Neural-network predictions for materials that may not exist (not calculations):

a-Ni-Co-B-Bi (35 at.% Co, 15 at.% B and 7 at.% Bi, balance Ni) by ML-r2SCAN meta-GGA (remark: a learned potential made the glass) => mass density 9.07 g/cm^3
non-crystalline Se-Si-As (19 at.% Si and 11 at.% As, balance Se) by ML-r2SCAN+rVV10 (remark: a learned potential made the glass) => mass density 3.70 g/cm^3
non-crystalline niobium silicon titanium oxide (Nb₀.₆₂Si₀.₂₂Ti₀.₁₆O₂.₃₁) by ML-r2SCAN+rVV10 (remark: a learned potential made the glass) => mass density 3.74 g/cm^3
amorphous Co32B38Fe30 by ML-r2SCAN meta-GGA (remark: a learned potential made the glass) => mass density 7.38 g/cm^3